Estimated by a model fitted to DFT

According to ML-estimated HSE06, Y on Hf's site next to interstitial Co in monoclinic HfO2 (P21/c) has a binding energy Eb (> 0 is attractive) for (Y_Hf–Co_i) (q = -1) from Y_Hf (q = -1) + Co_i (q = 0) of 0.22 eV.